Estimated by a model fitted to DFT

When substitutional As on the Si sublattice paired with a Mo_Si substitution in 4H-SiC (P63mc) is calculated with surrogate HSE06 (remark: shallow levels aren't counted), the thermodynamic charge transition level (+2/+1) from the valence band is 1.11 eV. We ran surrogate HSE06 on the C_Hf-Ta_Hf complex in monoclinic HfO2 and found that its binding energy with pair and constituents neutral is 0.96 eV.